Rough figures, taken from calculations and perturbed at random

polar orthorhombic HfO2, complex of Al on the Hf site and F on the O site by approximate HSE06 (remark: the host may rearrange around Al_Hf–F_O(+2)) → location of ε(+2/+1) above the valence band edge 0.34 eV